Estimated by a model fitted to DFT

Calculations on I41/a CaMoO4(001) on I-42m NiSi3P4(100) with surrogate r2SCAN+rVV10 yield a work per unit area to separate the interface into two free surfaces of 0.38 J m⁻².
With surrogate r2SCAN+rVV10, we obtain for Pm-3m YPt3(110) on Fd-3m LuRh2(110) a work per unit area to separate the interface into two free surfaces of 4.36 J m⁻².
With surrogate r2SCAN+rVV10, we obtain for NiB(111) (Cmcm) deposited on WB(001) (I41/amd) a work per unit area to separate the interface into two free surfaces of 3.76 J m⁻².
Calculations on FeAl6(001) (Cmcm) deposited on Pd(111) (Fm-3m) with surrogate r2SCAN+rVV10 yield a work per unit area to separate the interface into two free surfaces of 4.59 J m⁻².
Calculations on Pm-3m NbIr3(111) on Pm-3m Po(100) with surrogate r2SCAN+rVV10 yield a work per unit area to separate the interface into two free surfaces of 2.2 J m⁻².
Calculations on In(101) (I4/mmm) deposited on Ba2HfS4(110) (I4/mmm) with surrogate r2SCAN+rVV10 (remark: this method failed a lab check: work of separation) yield a work per unit area to separate the interface into two free surfaces of 0.49 J m⁻².
With surrogate r2SCAN+rVV10, we obtain for Imma BaAg2(011) on Cmcm NiB(010) a work per unit area to separate the interface into two free surfaces of 1.8 J m⁻².
Calculations on Pm-3m YZn(100) on Fm-3m NbC(100) with surrogate r2SCAN+rVV10 yield a work per unit area to separate the interface into two free surfaces of 2.65 J m⁻².
With surrogate r2SCAN+rVV10, we obtain for Pm-3m LaCd(100) on Fm-3m LaH2(110) a work per unit area to separate the interface into two free surfaces of 1.43 J m⁻².
Calculations on HfO2(10-1) (P21/c) deposited on Ba2ZnN2(001) (I4/mmm) with surrogate r2SCAN+rVV10 yield a work per unit area to separate the interface into two free surfaces of 1.51 J m⁻².
With surrogate r2SCAN+rVV10, we obtain for I41md NbAs(103) on Fm-3m NiSi2(111) a work per unit area to separate the interface into two free surfaces of 1.54 J m⁻².
Calculations on F-43m CdS(100) on P-3m1 TiS2(0001) with surrogate r2SCAN+rVV10 yield a work per unit area to separate the interface into two free surfaces of 0.33 J m⁻².
With surrogate r2SCAN+rVV10, we obtain for LuRh2(100) (Fd-3m) deposited on NiSi(001) (Pnma) a work per unit area to separate the interface into two free surfaces of 4.53 J m⁻².
Calculations on AgMg(110) on top of matlockite-type LaOCl(001) with surrogate r2SCAN+rVV10 (remark: this method failed a lab check: a work of adhesion's change between two substrates) yield a reversible work per unit area to separate the interface into two free surfaces of 0.34 J m⁻².
Calculations on Os(0001) (P63/mmc) deposited on MgB9N(0001) (R-3m) with surrogate r2SCAN+rVV10 (remark: this method failed a lab check: work of separation) yield a work per unit area to separate the interface into two free surfaces of 5.09 J m⁻².
With surrogate r2SCAN+rVV10, we obtain for P-6m2 LiPd(0001) on Pm-3m SmRh(110) a work per unit area to separate the interface into two free surfaces of 2.85 J m⁻².
With surrogate r2SCAN+rVV10, we obtain for Ni5Ge3(100) (C2) deposited on ScSb(100) (Fm-3m) a work per unit area to separate the interface into two free surfaces of 2.05 J m⁻².
With surrogate r2SCAN+rVV10, we obtain for AuSn(0001) (P63/mmc) deposited on BaAg5(0001) (P6/mmm) a work per unit area to separate the interface into two free surfaces of 1.99 J m⁻².
With surrogate r2SCAN+rVV10, we obtain for Pd(111) (Fm-3m) deposited on Ga(001) (Cmce) a work per unit area to separate the interface into two free surfaces of 3.41 J m⁻².
Calculations on P63/mmc C(0001) on P63mc ZnO(0001)B with surrogate r2SCAN+rVV10 (remark: this method failed a lab check: work of separation) yield a work per unit area to separate the interface into two free surfaces of 0.5 J m⁻².
Calculations on ScPt(111) (Pm-3m) deposited on RuO2(101) (P42/mnm) with surrogate r2SCAN+rVV10 yield a work per unit area to separate the interface into two free surfaces of 4.04 J m⁻².
Calculations on HfSiO4(100) (I41/amd) deposited on SrY2O4(100) (Pnma) with surrogate r2SCAN+rVV10 yield a work per unit area to separate the interface into two free surfaces of 1.23 J m⁻².
With surrogate r2SCAN+rVV10, we obtain for RaF2(111) (Fm-3m) deposited on SnSe2(0001) (P-3m1) a work per unit area to separate the interface into two free surfaces of 1.06 J m⁻².
With surrogate r2SCAN+rVV10, we obtain for SrHCl(001) (P4/nmm) deposited on AlGaAs2(001) (P-4m2) [zincblende (100)] a work per unit area to separate the interface into two free surfaces of 0.46 J m⁻².
With surrogate r2SCAN+rVV10, we obtain for V(110) on top of B-ended CuAl2-type Ta2B(001) (remark: this method has passed no lab check, and failed one on pairs that react) a reversible work per unit area to separate the interface into two free surfaces of 5.55 J m⁻².
With surrogate r2SCAN+rVV10, we obtain for Ca(001) on top of anti-rutile-type Ti2N(110) (remark: this method has passed no lab check, and failed one on pairs that react) a reversible work per unit area to separate the interface into two free surfaces of 1.83 J m⁻².
Calculations on SrIn2O4(100) (Pnma) deposited on TiS2(0001) (P-3m1) with surrogate r2SCAN+rVV10 yield a work per unit area to separate the interface into two free surfaces of 0.5 J m⁻².
With surrogate r2SCAN+rVV10, we obtain for Fm-3m LaMg3(100) on P42/nmc HfO2(100) (remark: this method failed a lab check: work of separation) a work per unit area to separate the interface into two free surfaces of 1.68 J m⁻².
With surrogate r2SCAN+rVV10, we obtain for Nb3B4(001) (Immm) deposited on TlSbTe2(0001) (R-3m) (remark: this method failed a lab check: work of separation) a work per unit area to separate the interface into two free surfaces of 1.02 J m⁻².
Calculations on Cr2AlC(0001) (P63/mmc) deposited on TaRu(101) (P4/mmm) with surrogate r2SCAN+rVV10 yield a work per unit area to separate the interface into two free surfaces of 5.26 J m⁻².
Calculations on Si3N4(10-10) (P63/m) deposited on OsP2(010) (Pnnm) with surrogate r2SCAN+rVV10 yield a work per unit area to separate the interface into two free surfaces of 1.8 J m⁻².
With surrogate r2SCAN+rVV10, we obtain for InBi(001) (P4/nmm) deposited on Co(10-11) (P63/mmc) a work per unit area to separate the interface into two free surfaces of 1.67 J m⁻².